Neural-network predictions for possibly hypothetical materials (not first-principles results).

- non-crystalline Ge39As26Sb35 (at.%): ML-r²SCAN with HSE06's shift (remark: a learned potential made the glass; this method failed a lab check) estimated Tauc gap 0.27 eV
- CsP (space group #19), at 300 K: ML-r²SCAN+rVV10 phonon thermal conductivity of the isotopically pure crystal 0.54 W m⁻¹ K⁻¹
- junction between Al0.0625Ga0.9375As0.5P0.5 and GaP, pseudomorphic on GaP(001): ML-HSE06 + SOC (remark: this method failed a lab check) valence band offset Ev(Al0.0625Ga0.9375As0.5P0.5) − Ev(GaP) 0.36 eV
- La8Gd4Se9S3 (space group Immm), (001) surface: ML-DFT-r2SCAN specific surface energy 0.60 J m-2
- K2CuVS4 (space group #70): ML-r²SCAN+rVV10 B0 26.5 GPa
- Hf4GdN4 (space group #87), neutral point defect v_N, N-rich: ML-DFT-r2SCAN formation energy 4.08 eV
- Mn4Co4C (space group I4/mmm), (001) surface: ML-DFT-r2SCAN work function φ 4.04 eV
- Ag2PuCl8 (space group #12): ML-r²SCAN+rVV10 hole mass 2.94 m₀
- CdS (space group F-43m), interstitial H: an ML model of the study of a defect (r²SCAN, against HSE06's band edges) (remark: further charges may be stable) E_f(defect) at EF = (EV + EC)/2 for the most favorable chemical potentials 1.17 eV
- Ba2IF3 (space group #129): ML-DFT-r2SCAN electron band mass 0.56 m₀
- Lu2Y4WN8 (space group #2): ML-DFT-r2SCAN estimated Eg 1.03 eV
- PtF4(100) (Fdd2)/Cu2CdSiSe4(110) (Pmn21) interface: ML-r²SCAN+rVV10 with HSE06 band edges valence band offset Ev(PtF4) − Ev(Cu2CdSiSe4) -1.50 eV
- P(010) (Cmce) with a PrPt2(100) (Fd-3m) overlayer: ML-r²SCAN+rVV10 (remark: this method failed a lab check) work of separation 1.99 J m-2
- amorphous Co78Hf17P5: ML-DFT-r2SCAN (remark: a learned potential made the glass; the modulus is about 15% above a fully relaxed glass's) Young's modulus E 150 GPa
- interface between Rh(111) and YVO4(110): ML-r²SCAN+rVV10 with HSE06 band edges Schottky barrier height for electrons 0.65 eV
- Pnma CaH2(001) on P-3m1 CaMg2Sb2(10-11): ML-r²SCAN+rVV10 with HSE06 band edges valence band offset Ev(CaH2) − Ev(CaMg2Sb2) -2.31 eV